Estimates, from a fitted model

Columns: ML-estimated static dielectric constant ε(0); ML-estimated melting point [K]; ML-estimated volume per atom [Å³/atom]; ML-estimated band gap [electronvolts]; ML-estimated elastic modulus [gigapascals]
Rb3Ca3Ga2F15 is 6.8 1212 15.6 9.0 58
Na12Ti3Zn3I2O14 is 8.2 1263 16.0 3.8 62
Sc0.21Al0.79N is 13.4 2355 11.0 5.2 250
Li6Ca6Zr6B4O27 is 15.2 1843 11.7 5.5 140
Ba2BiAsO6 is 17.4 1515 17.0 3.0 80
PbSn0.06Ti0.94O3 is 124 1378 12.8 3.7 120
Ca3HfSe5 is 17.1 1745 26 1.9 63
NdNbPdO6 is 19.3 1823 12.9 2.0 160
Sr4ErB3O10 is 10.5 1804 13.5 6.0 100
Sr2Zn0.96Cu0.04TeO6 is 14.9 1778 12.5 3.9 130
GdTaCO6 is 18.6 1648 12.3 4.8 130
SrDyAlO4 is 15.2 2068 12.2 5.9 220
Na4Mn4Ge6N6O9 is 9.1 1375 13.2 2.8 110
In0.96Tl0.04FeF6 is 7.3 1039 13.9 3.9 58
Cs2Te2Mo3O14 is 19.2 978 16.2 3.2 51
TaS2F is 31.7 1248 20 1.6 69
GdSiTaO6 is 20.8 1976 12.4 5.0 190
SrCuAs2O7 is 8.4 1350 13.5 3.0 80
KSn2As3O12 is 8.1 1418 14.5 3.7 90
SrAl2As2O7 is 7.1 1404 15.4 4.7 71
BaSb2P2O11 [R-3m, #166] is 9.2 1504 13.8 4.0 100
KBrO2 is 6.0 580 19.4 3.0 26
IrSiS4 is 10.1 1382 18.8 1.7 100
AgHoGe2O6 is 9.9 1413 13.6 3.4 100
CoCl3 is 5.4 515 21 2.3 35
Ca4Zn2Si5O16 is 10.4 1638 12.6 6.6 100
Na1.1Ag0.9MoO4 [Fd-3m, #227] is 7.7 990 14.1 3.4 47
TlTe2N3O12 is 8.5 591 14.6 3.3 35
Ba2Ca2As2O is 25.8 1704 27 1.3 76
HfLiMgO4 is 14.0 1892 11.1 5.4 180
Nd2As3H5O10 is 9.8 883 12.3 4.7 63
Na2TiO3 is 10.8 1273 13.0 4.2 90